Calculated results with some random noise added

1. 4H-silicon carbide, B-on-C substitution paired with a missing C atom: approximate hybrid DFT (HSE06) binding energy of the complex for (B_C-v_C) (q = -1) formed from B_C (q = -1) + v_C (q = 0) (positive = bound) 0.62 eV
2. hafnium oxide (Pca2₁), C-on-O substitution paired with a Sr-on-Hf substitution: approximate hybrid DFT (HSE06) binding energy of the complex for (C_O-Sr_Hf) (q = -2) formed from C_O (q = 0) + Sr_Hf (q = -2) (positive = bound) 0.3 eV
3. wurtzite gallium nitride, B-on-Ga substitution paired with a Sc-on-Ga substitution: approximate hybrid DFT (HSE06) binding energy of the complex for neutral pair from neutral constituents (positive = bound) 0.49 eV
4. 2H-aluminum nitride, C-on-N substitution paired with a Hf-on-Al substitution: approximate hybrid DFT (HSE06) binding energy of the complex for (C_N-Hf_Al) (q = 0) formed from C_N (q = -1) + Hf_Al (q = +1) (positive = bound) 1.29 eV
5. α-quartz SiO2 (P3221), Mg on Si's site next to interstitial K: approximate hybrid DFT (HSE06) (remark: the host may rearrange around Mg_Si–K_i(+1); Mg_Si–K_i(+1) may not be converged; the host may rearrange around Mg_Si(0)) binding energy of the complex for (Mg_Si-Kᵢ) (q = +1) formed from Mg_Si (q = 0) + Kᵢ (q = +1) (positive = bound) 1.84 eV
6. diamond cubic Si (Fd-3m), Sb on Si's site next to Se on Si's site: approximate hybrid DFT (HSE06) binding energy of the complex for neutral pair from neutral constituents (positive = bound) 1.02 eV